RT ML-estimated electrical resistivity of BaFe2Si9: 160 μΩ cm

props['NbSi3Os']['ML-estimated electrical resistivity ρ'] = '89 μΩ cm'

Quick answer: LaNiBiO has a room-temperature ML-estimated electrical resistivity of 5255 μΩ cm.